Values estimated by a neural network for possibly hypothetical materials.

La$_3$Ba$_2$SiO$_{10}$ (#148) | ML-DFT (r2SCAN) | estimated E$_g$: 0.0 eV
rhombohedral nickel(II) sulfide (02$\bar{2}$1)/tetragonal zinc silicon arsenide (100) stack | ML-r2SCAN+rVV10 with HSE06 band edges (remark: this method failed a lab check) | φ$_{Bn}$: 1.3 eV
Hg solute in Cu at 750 K | ML-DFT (r2SCAN) | intergranular segregation free energy: -0.5 eV
BiB$_3$O$_6$ (#14), Br-on-O substitution (Br$_{\mathrm{O}}$) | ML-DD-RSH-CAM (remark: further charges may be stable) | charge-state transition level (0/−) referenced to the VBM: 5.7 eV
LaCo2PN (Cmcm) | ML-r2SCAN, from the Fermi surface | mean intraband plasma frequency: 2.4 eV
Li2InGaS4 (I-4), (102) surface | an ML model of the study of adsorption in HSE06 (starting from r2SCAN+rVV10's structures) | energy of sulfur adsorption with the Heyd–Scuseria–Ernzerhof (HSE06) functional: 0.5 eV
Pr$_2$BaSi$_2$S$_8$ (#81) | ML-DFT (r2SCAN) (remark: 4f levels left out) | estimated E$_g$: 2.9 eV
amorphous alumina with a Ba$_3$Lu metal gate | ML-DFT (r2SCAN) (remark: a learned potential made the glass; this method failed a lab check) | gate electrode EWF: 3.3 eV
UOF4 (I4/m) | ML-r2SCAN+rVV10 | effective hole mass: 9 m_0
Al$_2$Nb$_4$Mg$_5$O$_{18}$ (#6) | ML-DFT (r2SCAN) | isotopically pure average lattice thermal conductivity at room temperature (r2SCAN, BTE): 5 W/(m K)
(11$\bar{2}$0) GaLu$_3$O$_6$ surface (#148) | ML-DFT (r2SCAN) | γ$_{surf}$: 1.5 J/m²
CoFe$_3$N (#221) | ML-DFT (r2SCAN) | incompressibility: 201 GPa